Machine-learning estimates, not calculations

corundum aluminium oxide, vacancy-assisted diffusion of substitutional K on Al sites, charge state -5
functional: estimated HSE06
migration barrier: 2.59 eV

SiC (space group P63mc), Nb migration by the vacancy mechanism, 4H, on Si's site, paired with a vacancy of Si, charge -1
functional: surrogate r²SCAN
migration barrier: 4.62 eV